Estimates for ideal, clean interfaces

P-6m2 NbN(10-11) on I4/mmm BaO2(001) | surrogate r2SCAN+rVV10 (remark: this method failed a lab check: work of separation) | work of separation 5.6 J/m²
TaAs(001) deposited on Ca(111) | surrogate r2SCAN+rVV10 | work of separation 2.39 J/m²